# ML estimates

ML-HSE06 predicts that amorphous Ge0.54Y0.3Sr0.16O0.898N0.528 (remark: a learned potential made the glass) has a predicted E_gap (incl. tail states) of 3.68 eV.

ML-r²SCAN+rVV10 predicts that fcc Au (111)/orthorhombic SrSn (010) (remark: this method failed a lab check) has an ideal work of separation of 1.59 J m-2.

ML-r2SCAN predicts that a (1-10) slab of TaIBr4 [P-1] has a specific surface energy of 0.04 J m-2.

ML-r²SCAN and HSE06 gives Ta2La2LiIO10 [I41md] an εs of 25.7.

ML-r2SCAN predicts that the Fe3Si/GaN (0001) interface has an energy per unit interface area of 2.53 J m-2.

ML-r²SCAN+U predicts that NaRe3O4 [Pm-3n] has a ΔHf of -1.23 eV/atom.

ML-r²SCAN+rVV10 gives bilayer ScSe3 (remark: this method failed a lab check) a W_sep of 0.380 J m-2.

ML-r2SCAN predicts that In2Co6Er3 [Im-3m] has an intrinsic resistivity at 300 K of 92 μΩ-cm.

ML-HSE06 with spin–orbit coupling predicts that AlAs/In0.1875Al0.625Ga0.1875As0.25Sb0.75 on Zn0.6875Cd0.3125S(110) (remark: this method failed a lab check) has a barrier height for holes going from the first layer to the second layer of -1.35 eV.

ML-RPBE predicts that the (0001) surface of Gd2AsP2 [R-3m] has a RPBE ΔE_ads(*H) of -0.14 eV.

ML-HSE06 predicts that Sn2Ti2LaC [I4/mmm] has a predicted VBM–CBM gap of 0.00 eV.

ML-r2SCAN gives a (211) slab of ScSi4B4 [P42/nmc] a work function φ of 4.42 eV.

ML-r2SCAN predicts that a dilute Si solute in Nb [Im-3m] has a heat of solution with respect to the pure elemental solute of -1.10 eV.

ML-r²SCAN+rVV10 with HSE06 band edges gives a cubic ZrO2 (110)/zinc-blende InN (110) junction a barrier height for holes going from the film to the substrate of -1.58 eV.

ML-r²SCAN+U predicts that K4WO5 [I4] has an electronic part of the relative permittivity (εel) of 2.87.

ML-r²SCAN+rVV10 gives ZnLaPSe [P3m1] a predicted VBM–CBM gap of 1.26 eV.

ML-r²SCAN+rVV10 predicts that InNaK2Br6 [Pbcm] has an electron effective mass m* of 0.65 m_e.

ML-r²SCAN+D4 predicts that a (0001) slab of ScHf [R-3m] has a specific surface energy of 1.61 J m-2.

ML-r2SCAN predicts that a (0001) slab of In6AuLa2Si4 [R-3m] has a specific surface energy of 0.56 J m-2.

ML-DD-RSH-CAM gives substitutional Zr on the La site (Zr(La)) in LaSrF5 [C2/c] (remark: further charges may be stable) a (0/−) acceptor level above the valence band of 9.34 eV.

ML-r2SCAN gives La3PtGe2 [Pnma] a predicted VBM–CBM gap of 0.00 eV.

ML-r2SCAN gives the (100) surface of MgCo [P4/mmm] a specific surface energy of 1.19 J m-2.

ML-HSE06 predicts that C20H11Br2NO2 [P-1] has a predicted VBM–CBM gap of 2.87 eV.

ML-r2SCAN predicts that amorphous Si0.87Sc0.13O1.456N0.32 (remark: a learned potential made the glass) has a predicted E_gap (incl. tail states) of 3.50 eV.